Estimates for ideal, clean interfaces

At the ML-predicted r2SCAN+rVV10 level, Pmc21 ScAlN2(100) [wurtzite (11-20)] on Cmc21 Si2N2O(010) shows a work of separation (WoS) of 1.9 J/m2.
According to ML-predicted r2SCAN+rVV10, CuPd(110) on YAlO3(100) (orthorhombic perovskite structure) (remark: this method failed a lab check: a work of adhesion's change between two substrates) has an interfacial cleavage energy of 1.3 J/m2.
At the ML-predicted r2SCAN+rVV10 level, I4/mmm TiAl3(001) on R-3m PtCoO2(0001) shows a work of separation (WoS) of 6.6 J/m2.
According to ML-predicted r2SCAN+rVV10, Ta2Ni(211) on top of NiSi2(111) has a work of separation (WoS) of 4.1 J/m2.
At the ML-predicted r2SCAN+rVV10 level, P63/mmc MoS2(0001) on F-43m CdS(111)B shows a work of separation (WoS) of 0.3 J/m2.
At the ML-predicted r2SCAN+rVV10 level, AlNbO4(20-1) on top of Ar(100) shows a work of separation (WoS) of 0.2 J/m2.
At the ML-predicted r2SCAN+rVV10 level, ThNi2(10-10) on top of Ti2O3(11-20) shows a work of separation (WoS) of 2.4 J/m2.
According to ML-predicted r2SCAN+rVV10, Cc Cu2GeS3(010) on F-43m CuCl(110) has a work of separation (WoS) of 0.8 J/m2.
According to ML-predicted r2SCAN+rVV10, FeNi3(100) on top of Fe2B(001) has a work of separation (WoS) of 5.7 J/m2.
According to ML-predicted r2SCAN+rVV10, Mo(100) on top of Ca2Ge(011) (remark: this method failed a lab check: work of separation) has a work of separation (WoS) of 2.1 J/m2.
According to ML-predicted r2SCAN+rVV10, Y3Ge5(011) on top of LiF(100) (remark: this method failed a lab check: work of separation) has a work of separation (WoS) of 0.6 J/m2.
According to ML-predicted r2SCAN+rVV10, P21/m TiS3(10-1) on Fd-3m Ge(111) has a work of separation (WoS) of 0.9 J/m2.